an Os3Ga gate on amorphous HfO2 was studied in ML-DFT (r2SCAN) (remark: a learned potential made the glass; this method failed a lab check), where its effective work function (EWF) equals 4.2 eV.
Within ML-DFT (r2SCAN), ZrTiPd2Sn2 (Pm) (temperature: 300) is found to have a κ_L (avg., isotopically pure, 300 K, r2SCAN-BTE) of 10 W/(m K).
Within ML-r2SCAN+rVV10, Ac5AsTe4 (I4/m) is found to have a ΔE_f of -1.8 eV atom⁻¹.
Sr2C3In5 (Cmc21) was studied in ML-r2SCAN+rVV10, where its plasma frequency equals 2.7 eV.